{"compound": "Mg2Cu9Al", "space_group": "P4/mmm, tetragonal", "method": "ML-r2SCAN", "volume-normalized absorption cross section of a small nanosphere in water (700–1350 nm) [μm²/μm³]": 0.79}
{"compound": "HfCoRhSb", "space_group": "F-43m, cubic", "method": "ML-r2SCAN", "volume-normalized absorption cross section of a small nanosphere in water (700–1350 nm) [μm²/μm³]": 3.2}
{"compound": "Hf5Pb3O", "space_group": "P63/mcm, hexagonal", "method": "ML-r2SCAN", "volume-normalized absorption cross section of a small nanosphere in water (700–1350 nm) [μm²/μm³]": 5.5}
{"compound": "Ti3ZrC2Sb2", "space_group": "P-3m1, trigonal", "method": "ML-r2SCAN", "volume-normalized absorption cross section of a small nanosphere in water (700–1350 nm) [μm²/μm³]": 5.4}
{"compound": "Rb2Cu7AgTe6", "space_group": "P4/mmm, tetragonal", "method": "ML-r2SCAN", "volume-normalized absorption cross section of a small nanosphere in water (700–1350 nm) [μm²/μm³]": 7.3}
{"compound": "RhPtAl3", "space_group": "P21/c, monoclinic", "method": "ML-r2SCAN", "volume-normalized absorption cross section of a small nanosphere in water (700–1350 nm) [μm²/μm³]": 6.2}
{"compound": "Rh3CdB", "space_group": "Pm-3m, cubic", "method": "ML-r2SCAN", "volume-normalized absorption cross section of a small nanosphere in water (700–1350 nm) [μm²/μm³]": 4.8}
{"compound": "Ni4SnGe3P8", "space_group": "R-3m, rhombohedral", "method": "ML-r2SCAN", "volume-normalized absorption cross section of a small nanosphere in water (700–1350 nm) [μm²/μm³]": 4.8}
{"compound": "Mn3Cu3PdSeO6", "space_group": "C2/m, monoclinic", "method": "ML-r2SCAN+rVV10", "volume-normalized absorption cross section of a small nanosphere in water (700–1350 nm) [μm²/μm³]": 7.9}
{"compound": "VCo2Pt2", "space_group": "P-6m2, hexagonal", "method": "ML-r2SCAN", "volume-normalized absorption cross section of a small nanosphere in water (700–1350 nm) [μm²/μm³]": 2.8}
{"compound": "SiNi4Al8", "space_group": "I4/mmm, tetragonal", "method": "ML-r2SCAN", "volume-normalized absorption cross section of a small nanosphere in water (700–1350 nm) [μm²/μm³]": 4.5}
{"compound": "TaVGa", "space_group": "Imma, orthorhombic", "method": "ML-r2SCAN", "volume-normalized absorption cross section of a small nanosphere in water (700–1350 nm) [μm²/μm³]": 4.3}